Surrogate-model predictions

Task: estimate the ML-estimated HSE06 result for a defect pair of a Cd-for-Zr substitution and vanadium in an interstitial position in monoclinic zirconia (remark: shallow levels aren't counted).
Answer: (3−/2−) charge transition level above the VBM 5.17 eV

Task: estimate the surrogate HSE06 result for the Sc-O pair (Sc_Si–O_i) in 4H-silicon carbide in P6_3mc (remark: shallow levels aren't counted).
Answer: (3−/−) charge transition level above the VBM 2.93 eV